Estimates from a network trained on simulations.

With ML-HSE06 with spin–orbit coupling, we obtain for the interface of Al$_{0.9375}$In$_{0.0625}$Sb with In$_{0.3125}$Ga$_{0.6875}$As$_{0.3125}$Sb$_{0.6875}$ (substrate: InAs(110)) (remark: this method failed a lab check) a valence band offset of In$_{0.0625}$Al$_{0.9375}$Sb with respect to In$_{0.3125}$Ga$_{0.6875}$As$_{0.3125}$Sb$_{0.6875}$ of -0.22 eV.

With ML-DFT (r2SCAN), we obtain for a (310)-oriented surface of TaZr$_{4}$Te$_{4}$ (space group #87) a vacuum work function of 3.48 eV.

With an ML model of a dielectric-dependent hybrid with spin–orbit coupling, we obtain for the interface of Y$_{0.5}$Bi$_{0.5}$Al$_{0.5}$Lu$_{0.5}$O$_{3}$ with lead metastannate (substrate: SrTiO$_{3}$(001)) (remark: this method failed a lab check) a conduction band offset of PbSnO$_{3}$ with respect to Y$_{0.5}$Bi$_{0.5}$Al$_{0.5}$Lu$_{0.5}$O$_{3}$ of -1.32 eV.

Calculations on the (130) surface of KZnScTe3 (space group Cmcm) with ML-r²SCAN+rVV10 yield a surface energy per unit area of 0.38 J/m^2.

Calculations on the interface of Ga$_{0.3125}$In$_{0.6875}$As with In$_{0.25}$Al$_{0.625}$Ga$_{0.125}$Sb (substrate: GaAs(001)) with ML-HSE06 with spin–orbit coupling (remark: this method failed a lab check) yield a conduction band offset of In$_{0.25}$Al$_{0.625}$Ga$_{0.125}$Sb with respect to In$_{0.6875}$Ga$_{0.3125}$As of 0.52 eV.

Calculations on Li2WS4 (space group I-42m) with ML-r²SCAN+rVV10 (remark: without LO-TO splitting) yield a highest phonon wavenumber at q = 0 (without LO–TO splitting) of 497 cm^-1.

With ML-DFT (r2SCAN), we obtain for Pd$_{2}$Zn$_{2}$Sc$_{14}$Mg$_{22}$Y$_{21}$ (space group #119) an unscreened plasma frequency of 1.52 eV.

Calculations on the (010) surface of AlGaSnGe2Te (space group Pmma) with ML-r²SCAN+rVV10 yield a surface energy per unit area of 0.72 J/m^2.

With ML-DFT (r2SCAN), we obtain for Rh$_{6}$Bi$_{2}$B (space group #225) an orientation-averaged linear expansion coefficient α(300 K) of 10.8 ×10⁻⁶ K⁻¹.

Calculations on In$_{2}$GeSe (space group #122) with ML-DFT (PBEsol) yield an E$_{f}$ of -0.20 eV/atom.

Calculations on PuNaRa$_{2}$O$_{6}$ (space group #225) with ML-r²SCAN+U yield an E$_{f}$ of -2.77 eV/atom.

With ML-r²SCAN with hybrid band edges, we obtain for amorphous B0.8Ti0.2O1.6 on GaN (remark: a learned potential made the glass; this method failed a lab check) a conduction-edge offset (B$_{0.8}$Ti$_{0.2}$O$_{1.6}$ relative to GaN) of 2.36 eV.

Calculations on Au(111) on MgWO4(010) (wolframite structure) with ML-r²SCAN+rVV10 with HSE06 band edges yield an electron barrier height of 1.75 eV.

With ML-r²SCAN+rVV10 with HSE06 band edges, we obtain for I-42d CuInTe2(110) on Pna21 CdP2(100) a valence band offset of CuInTe$_{2}$ with respect to CdP$_{2}$ of 0.48 eV.

Calculations on Ho$_{3}$LiGe$_{2}$O$_{8}$F$_{2}$ (space group #5) with ML-DFT (r2SCAN) yield an electron effective mass m* of 0.52 m₀.

With ML-r²SCAN+rVV10 with HSE06 band edges, we obtain for the Td-WTe$_{2}$/1L antimony telluride contact (remark: this method failed a lab check) an electron barrier height of 0.29 eV.

Calculations on a (0001)-oriented surface of Ca$_{2}$TeS (space group #166) with ML-r²SCAN+rVV10 yield an IP of 5.58 eV.

Calculations on a (100)-oriented surface of InRuMoLi (space group #216) with ML-RPBE yield a H adsorption energy (RPBE) of -0.59 eV.

With ML-r²SCAN+rVV10 with HSE06 band edges, we obtain for a vacant bromine site (VBr) in CdSrRbBr$_{5}$ (space group #15) (remark: further charges may be stable) a (+/0) defect level above the top of the valence band of 3.24 eV.

With ML-DFT (r2SCAN), we obtain for crystalline Hf3ZrN4 on amorphous ZrO2 (remark: a learned potential made the glass; this method failed a lab check) a metal gate effective work function of 3.46 eV.

With ML-DFT (r2SCAN), we obtain for a-Si$_{17.8}$La$_{16}$Sr$_{3.3}$O$_{62.9}$ (remark: a learned potential made the glass) a formation energy per atom of -3.36 eV/atom.

With ML-DFT (r2SCAN), we obtain for a neutral Zn vacancy in ZnGa (space group Pm-3m) (Zn-rich) an energy of formation of -0.21 eV.

Calculations on Ba2Pd6ZnSi (space group R-3m) with ML-DFT (r2SCAN) yield a predicted bandgap energy of 0.00 eV.

With ML-hybrid DFT (HSE06), we obtain for Be$_{2}$Lu$_{2}$GeO$_{7}$ (space group #113) a high-frequency dielectric constant of 3.41.